Na2HgSe2 in I4/mmm
functional: ML-r2SCAN shifted to the HSE06 gap
n at 589 nm: 2.41

Sr12In4P6S9 in Fd-3m
functional: ML-r2SCAN+rVV10 shifted to the HSE06 gap
n at 589 nm: 2.71

AgBi(SO4)2 in R-3
functional: ML-r2SCAN+U shifted to the HSE06 gap
n at 589 nm: 1.87

Gd3CuGeS7 in P63
functional: ML-r2SCAN shifted to the HSE06 gap
n at 589 nm: 2.77

orthorhombic NdGaO3
functional: ML-r2SCAN shifted to the HSE06 gap
n at 589 nm: 2.06

Te10H15N3O8 in P1
functional: ML-r2SCAN+rVV10 shifted to the HSE06 gap
n at 589 nm: 2.34

CuSiO3 in P21/c
functional: ML-r2SCAN shifted to the HSE06 gap
n at 589 nm: 1.80

Ba2SrWN4 in Fddd
functional: ML-r2SCAN shifted to the HSE06 gap
n at 589 nm: 2.48

ThAgTe2Se2 in P-3m1
functional: ML-r2SCAN+rVV10 shifted to the HSE06 gap
n at 589 nm: 4.38

MgSc4Al6O16 in P2/c
functional: ML-r2SCAN shifted to the HSE06 gap
n at 589 nm: 1.81

ordered K0.5Na0.5BCl4 in R-3
functional: ML-r2SCAN shifted to the HSE06 gap + spin-orbit coupling
n at 589 nm: 1.68

RbNpNbO6 in Imma
functional: ML-r2SCAN shifted to the HSE06 gap
n at 589 nm: 2.16